{"compound": "caesium iodide", "space_group": "Im3̄", "method": "ML-r2SCAN+rVV10", "CBM effective mass [m_e]": 0.4}
{"compound": "rubidium europium hafnium bromide (Rb₈Eu₃Hf₄Br₃₀)", "space_group": "C2", "method": "ML-r2SCAN+rVV10", "CBM effective mass [m_e]": 2.6}
{"compound": "Rh(HSeO₃)₂·2H₂O", "space_group": "P2₁/c", "method": "ML-r2SCAN+U+rVV10", "CBM effective mass [m_e]": 11}
{"compound": "C5H8N4O", "space_group": "P21/c", "method": "ML-r2SCAN+rVV10", "CBM effective mass [m_e]": 5}
{"compound": "Na2CuH3", "space_group": "Cmce", "method": "ML-r2SCAN meta-GGA", "CBM effective mass [m_e]": 0.5}
{"compound": "AsCeSbSe₆Y", "space_group": "Cm", "method": "ML-r2SCAN+rVV10", "CBM effective mass [m_e]": 0.8}
{"compound": "Ac2S3", "space_group": "Pnma", "method": "ML-r2SCAN+rVV10", "CBM effective mass [m_e]": 0.5}
{"compound": "ordered Rb₀.₅Na₀.₅OH", "space_group": "I4/mcm", "method": "ML-r2SCAN+rVV10", "CBM effective mass [m_e]": 0.4}
{"compound": "Dy3CuSnS7", "space_group": "P63", "method": "ML-r2SCAN meta-GGA", "CBM effective mass [m_e]": 0.7}
{"compound": "Au₆Ge₃H₄N₆O₈", "space_group": "C2/c", "method": "ML-r2SCAN+rVV10", "CBM effective mass [m_e]": 0.7}
{"compound": "cesium indium fluoride (Cs₂InF₅)", "space_group": "Cmcm", "method": "ML-r2SCAN meta-GGA", "CBM effective mass [m_e]": 0.6}
{"compound": "As₆CaNi₅O₂₃Sr₂", "space_group": "R3̄", "method": "ML-r2SCAN+U", "CBM effective mass [m_e]": 0.4}
{"compound": "Cu₂Ge₂O₅", "space_group": "P1̄", "method": "ML-r2SCAN meta-GGA", "CBM effective mass [m_e]": 0.6}
{"compound": "Cs3RbU3OsBr24", "space_group": "P3m1", "method": "ML-r2SCAN+rVV10", "CBM effective mass [m_e]": 17}
{"compound": "H₁₀Li₁₀N₆O", "space_group": "C2/c", "method": "ML-r2SCAN+rVV10", "CBM effective mass [m_e]": 0.6}
{"compound": "mercury molybdenum selenide (HgMoSe₂)", "space_group": "R3m", "method": "ML-r2SCAN+rVV10", "CBM effective mass [m_e]": 0.4}
{"compound": "C₃H₄Cl₂N₄O₄", "space_group": "Cc", "method": "ML-r2SCAN+rVV10", "CBM effective mass [m_e]": 10}
{"compound": "Ba2Ta8Fe2Sn5O27", "space_group": "P42", "method": "ML-HSE06 with spin-orbit coupling where it matters, over all directions", "CBM effective mass [m_e]": 0.9}
{"compound": "potassium indium bromide (K₅In₄Br₉)", "space_group": "I4/mmm", "method": "ML-r2SCAN+rVV10", "CBM effective mass [m_e]": 0.4}
{"compound": "manganese(II) metasilicate", "space_group": "Pbca", "method": "ML-r2SCAN meta-GGA", "CBM effective mass [m_e]": 0.5}
{"compound": "potassium trihydrogen selenite", "space_group": "Pbcn", "method": "ML-r2SCAN+rVV10", "CBM effective mass [m_e]": 1.9}
{"compound": "cesium gold telluride (CsAuTe)", "space_group": "Pmma", "method": "ML-HSE06 with spin-orbit coupling where it matters, over all directions", "CBM effective mass [m_e]": 0.4}
{"compound": "Br₂ClHgK", "space_group": "P2₁/m", "method": "ML-r2SCAN+rVV10", "CBM effective mass [m_e]": 0.5}
{"compound": "silver zirconium fluoride (Ag₂ZrF₆)", "space_group": "C2/c", "method": "ML-r2SCAN meta-GGA", "CBM effective mass [m_e]": 0.6}